compound, space group, system, theory, remark, result
CuMg₂AlTe₄, I4̄2m, -, ML-r2SCAN+rVV10, without LO-TO splitting, highest-frequency Γ mode without LO–TO splitting 321 1/cm
C₁₁H₁₂N₂O, P2₁, -, ML-r2SCAN and r2SCAN+rVV10, -, static dielectric constant ε0 3.78
CdLi2O5, Cmcm, at 300 K, ML-r2SCAN+U, -, lattice contribution to thermal conductivity in the isotopically pure limit 2.78 W/(m·K)
amorphous Ge39Sb18As16Te27, -, -, ML-r2SCAN+rVV10, a learned potential made the glass, energy of formation from the elements 0.10 eV per atom